Estimated by a model fitted to DFT

| Compound | Symmetry | Case | Theory | Result |
|---|---|---|---|---|
| monoclinic ZrO2 | - | nearest-neighbour configuration of substitutional F on the O site and an interstitial Cr atom | ML-predicted HSE06 | fixed-charge binding energy (q = +4) -0.56 eV |
| beta-Si3N4 | P63/m | complex of a Hf atom occupying a Si site and interstitial C | ML-predicted HSE06 | energy lowering upon pairing, Hf_Si(0) + C_i(-1) → Hf_Si–C_i(-1) 1.12 eV |
| sapphire (Al2O3) | - | first-neighbour pair formed by a single Sn atom replacing Al and an extra Na atom between lattice sites | estimated HSE06 | fixed-charge binding energy (q = +2) -0.35 eV |
| B1 MgO | - | Ni_i interstitial beside F on the O site | ML-predicted HSE06 | binding energy (attraction positive) for F_O(+1) + Ni_i(0) → F_O–Ni_i(+1) 0.32 eV |
| 4H-SiC | - | Al_C-H_i complex | ML-predicted HSE06 | binding energy of the neutral pair 2.7 eV |
| beta-Ga2O3 | C2/m | nearest-neighbor pair of a sodium atom occupying a gallium site and indium substituting for gallium | estimated HSE06 | binding energy (positive if they attract) (In_Ga(0) + Na_Ga(+1) → In_Ga–Na_Ga(+1)) 0.05 eV |
| wurtzite GaN | P63mc | P on the N site next to Si replacing a N atom | ML-predicted HSE06 | binding energy of the neutral pair 0.42 eV |
| rutile GeO2 | - | nearest-neighbor pair of a sodium atom at an interstitial site and indium on the germanium site | ML-HSE06 | binding energy with the Fermi level at the conduction band's bottom 0.49 eV |
| HfZrO4 | Pc | Mg substituting for Hf paired with an O interstitial, an ordered alloy | surrogate HSE06 | binding energy (positive if they attract) (between neutral defects) 1.7 eV |
| bixbyite In2O3 | Ia-3 | nearest-neighbour configuration of the H_i defect and a single Be atom replacing In | surrogate HSE06 | stabilization energy of the pair in Be_In(0) + H_i(+1) → Be_In–H_i(+1) 0.65 eV |
| silicon | - | interstitial Cl next to interstitial Li | estimated HSE06 | binding energy (attraction positive) for Cl_i(+1) + Li_i(+1) → Cl_i–Li_i(+2) -0.04 eV |
| rutile SnO2 | - | Y-on-Sn substitution immediately neighbouring a single N interstitial | ML-predicted HSE06 | binding energy in the neutral charge state 2.24 eV |